Crystal & Symmetry & Functional & Remark & Result \\
\hline
Si$_{1-x}$Ge$_x$ (x = 0.5)/Si$_{0.5625}$Ge$_{0.34375}$Sn$_{0.09375}$ heterojunction, strained to Si$_{0.375}$Ge$_{0.625}$ (001) & - & ML-HSE06 + spin-orbit coupling & this method failed a lab check & hole barrier from the first layer into the second -0.1 eV \\
Ba₂ScAlS₅ & Cmc2₁ & ML-r²SCAN and r²SCAN+rVV10 & - & static dielectric constant 12 \\